Properties predicted by machine learning for known or invented materials:

At the ML-r2SCAN with HSE06's shift level, amorphous Y51Ga49 oxide (remark: a learned potential made the glass; this method failed a lab check) shows a refractive index at 633 nm of 1.942.
At the ML-r2SCAN with HSE06's shift level, amorphous Ta61Ga39 oxide (remark: a learned potential made the glass; this method failed a lab check) shows a refractive index at 633 nm of 1.985.
According to ML-r2SCAN with HSE06's shift, amorphous Zn56Sr36Nb5Ta3 oxide (remark: a learned potential made the glass; this method failed a lab check) has a refractive index at 633 nm of 1.950.
According to ML-r2SCAN with HSE06's shift, amorphous Al44Si33Ta23 oxide (remark: a learned potential made the glass; this method failed a lab check) has a refractive index at 633 nm of 1.693.
At the ML-r2SCAN with HSE06's shift level, melt-quenched amorphous cobalt-copper-silicon-hydrogen (38 at.% Co, 22 at.% Cu, 26 at.% Si and 14 at.% H, density 2.996 g/cm³) (remark: a learned potential made the glass; this method failed a lab check) shows a refractive index at 633 nm of 2.72.
At the ML-r2SCAN with HSE06's shift level, melt-quenched amorphous Al₂₂.₈B₁₃.₄Ti₃.₁O₆₀.₆ (remark: a learned potential made the glass; this method failed a lab check) shows a refractive index at 633 nm of 1.679.
At the ML-r2SCAN with HSE06's shift level, amorphous N55Ti37B8 at 2.854 g/cm³ (remark: a learned potential made the glass; this method failed a lab check) shows a refractive index at 633 nm of 2.77.
At the ML-r2SCAN with HSE06's shift level, amorphous Sn79Ga18Zn3 oxide (remark: a learned potential made the glass; this method failed a lab check) shows a refractive index at 633 nm of 2.059.
According to ML-r2SCAN with HSE06's shift, melt-quenched amorphous Si₂₇Zn₉.₅O₆₃.₅ (remark: a learned potential made the glass; this method failed a lab check) has a refractive index at 633 nm of 1.541.
At the ML-r2SCAN with HSE06's shift level, melt-quenched amorphous Si₂₇.₈B₃.₉Zn₃.₅O₆₄.₉ (remark: a learned potential made the glass; this method failed a lab check) shows a refractive index at 633 nm of 1.485.
According to ML-r2SCAN with HSE06's shift, melt-quenched amorphous lanthanum-silicon-carbon-nitrogen (5 at.% La, 7 at.% Si, 71 at.% C and 17 at.% N, density 3.133 g/cm³) (remark: a learned potential made the glass; this method failed a lab check) has a refractive index at 633 nm of 2.68.
According to ML-r2SCAN with HSE06's shift, melt-quenched amorphous tungsten-boron-nitrogen (76 at.% W, 12 at.% B and 12 at.% N, density 2.203 g/cm³) (remark: a learned potential made the glass; this method failed a lab check) has a refractive index at 633 nm of 2.70.
According to ML-r2SCAN with HSE06's shift, melt-quenched amorphous B₂₅Na₈.₁P₇.₃O₅₉.₇ (remark: a learned potential made the glass; this method failed a lab check) has a refractive index at 633 nm of 1.494.
According to ML-r2SCAN with HSE06's shift, melt-quenched amorphous Si₂₅Te₈.₃O₆₆.₇ (remark: a learned potential made the glass; this method failed a lab check) has a refractive index at 633 nm of 1.648.
According to ML-r2SCAN with HSE06's shift, melt-quenched amorphous Al₁₈.₈B₁₀Si₇.₆K₃.₆O₆₀.₁ (remark: a learned potential made the glass; this method failed a lab check) has a refractive index at 633 nm of 1.526.
At the ML-r2SCAN with HSE06's shift level, melt-quenched amorphous La₂₁.₉Al₇.₈Nb₇.₄O₆₃ (remark: a learned potential made the glass; this method failed a lab check) shows a refractive index at 633 nm of 2.029.
At the ML-r2SCAN with HSE06's shift level, amorphous Si91H9 at 2.199 g/cm³ (remark: a learned potential made the glass; this method failed a lab check) shows a refractive index at 633 nm of 4.08.
According to ML-r2SCAN with HSE06's shift, melt-quenched amorphous Zr₃₆.₁K₄.₅O₂₉.₇N₂₉.₇ (remark: a learned potential made the glass; this method failed a lab check) has a refractive index at 633 nm of 2.536.
At the ML-r2SCAN with HSE06's shift level, melt-quenched amorphous Sn₂₅.₃Zr₅.₇In₂.₇O₆₆.₂ (remark: a learned potential made the glass; this method failed a lab check) shows a refractive index at 633 nm of 2.080.
At the ML-r2SCAN with HSE06's shift level, melt-quenched amorphous Ca₂₀Hf₁₅.₉B₄.₉O₅₉.₂ (remark: a learned potential made the glass; this method failed a lab check) shows a refractive index at 633 nm of 1.873.
According to ML-r2SCAN with HSE06's shift, amorphous Nb61Mg39 oxynitride with 64% N (remark: a learned potential made the glass; this method failed a lab check) has a refractive index at 633 nm of 2.522.
According to ML-r2SCAN with HSE06's shift, melt-quenched amorphous B₃₂.₁Hf₆.₆O₆₁.₃ (remark: a learned potential made the glass; this method failed a lab check) has a refractive index at 633 nm of 1.608.
According to ML-r2SCAN with HSE06's shift, melt-quenched amorphous Ta₁₂.₆Ti₁₁.₄Zr₄Nb₂.₈O₆₉.₂ (remark: a learned potential made the glass; this method failed a lab check) has a refractive index at 633 nm of 2.227.
According to ML-r2SCAN with HSE06's shift, amorphous Zn42Sn32La14In12 oxide (remark: a learned potential made the glass; this method failed a lab check) has a refractive index at 633 nm of 2.065.